Calculated results with some random noise added

According to approximate HSE06, a complex of a Ca atom occupying an Al site and Ga at an Al site in α-Al2O3 has a neutral complex dissociation energy of -0.04 eV. According to approximate HSE06, the nearest-neighbour pair of N occupying one O site and a single Sr atom replacing Hf in HfZrO4 [Pc] (an ordered alloy) has a binding energy in the neutral charge state of 2.42 eV. At the approximate HSE06 level, Al on Si's site next to Ti on Hf's site in hafnon (HfSiO4) shows a binding energy, neutral complex from neutral partners of 0.28 eV. At the approximate HSE06 level, As substituting for N in the first coordination shell of Sc occupying one Ga site in α-GaN shows a stabilization energy of the pair in As_N(0) + Sc_Ga(0) → As_N–Sc_Ga(0) of -0.15 eV. According to approximate HSE06, Cl at a site normally held by C directly beside P occupying one C site in 4H-SiC has a binding energy associated with Cl_C(-1) + P_C(+1) + e⁻ → Cl_C–P_C(-1) of 0.58 eV. According to approximate HSE06, Al substituting for Zr next to substitutional Sr on the Zr sublattice in monoclinic ZrO2 [P21/c] has a binding energy (positive if they attract) (Al_Zr(-1) + Sr_Zr(-2) → Al_Zr–Sr_Zr(-3)) of -0.08 eV. According to approximate HSE06, interstitial H paired with one F atom in an interstitial position at nearest-neighbour distance in bixbyite In2O3 (remark: F_i can rearrange into a lower defect) has a binding energy (positive if they attract) (Fermi level at the conduction band's bottom) of 0.58 eV. At the approximate HSE06 level, B at a site normally held by Mg and the Ga-on-Mg substitution on neighbouring sites in rock-salt MgO (remark: B_Mg–Ga_Mg(-3) has rearranged away from the named sites; the host may rearrange around B_Mg–Ga_Mg(-3); some electrons of B_Mg–Ga_Mg(-3) may be the host's own; some electrons of B_Mg(-2) may be the host's own) shows a fixed-charge binding energy (q = -3) of 1.81 eV. According to approximate HSE06, the B monovacancy immediately neighbouring the N vacancy in h-BN (remark: the host may rearrange around v_B–v_N(-2); v_B can rearrange into a lower defect) has a binding energy of the complex formed via v_B(-2) + v_N(0) → v_B–v_N(-2) of 5.96 eV. According to approximate HSE06, a vacancy of O next to a vacancy of O in C-type Sc2O3 has a Fermi-level-dependent binding energy at the conduction band's bottom of 0.27 eV. At the approximate HSE06 level, a nearest-neighbor pair of Se in place of one As atom and an O atom occupying an As site in zinc-blende GaAs shows a binding energy (positive if they attract) (Fermi level at the valence band's top) of 0.47 eV. At the approximate HSE06 level, the Ga_Sn-Zn_Sn pair in rutile SnO2 (remark: the host may rearrange around Ga_Sn–Zn_Sn(0)) shows a binding energy (positive if they attract) (between neutral defects) of 1.24 eV. At the approximate HSE06 level, the In_Hf-N_O complex in monoclinic HfO2 shows an energy released by the reaction In_Hf(-1) + N_O(+2) → In_Hf–N_O(+1) of 1.3 eV. At the approximate HSE06 level, the B_C-Ge_C pair in cubic diamond (C) shows a binding energy for B_C(-1) + Ge_C(0) + 2 h⁺ → B_C–Ge_C(+1) of 1.06 eV. At the approximate HSE06 level, O substituting for N directly beside the Zr_Al substitutional defect in wurtzite AlN [P63mc] shows a binding energy (positive if they attract) (Fermi level at the valence band's top) of -0.84 eV. At the approximate HSE06 level, substitutional sulfur on the oxygen sublattice next to an O_i interstitial in α-quartz SiO2 (remark: S_O–O_i(+2) has rearranged away from the named sites; the host may rearrange around S_O–O_i(+2)) shows a binding energy (attraction positive) for S_O(+1) + O_i(+1) → S_O–O_i(+2) of 3.39 eV.